# Learned estimates of DFT results

Ti3Re2In [P4/mmm] by ML-r²SCAN => energy of formation -0.44 eV/atom